ML estimates for materials that may not exist

We ran ML-r²SCAN on tetragonal LaMg<sub>6</sub>Zn<sub>2</sub> in P4/mmm, tetragonal and found that its reflectance at 633 nm is 75.2 %.
We ran ML-r2SCAN+rVV10 and r2SCAN on orthorhombic CsCuSe<sub>4</sub> in P2<sub>1</sub>2<sub>1</sub>2<sub>1</sub>, orthorhombic and found that its total infrared absorption intensity is 248 km/mol.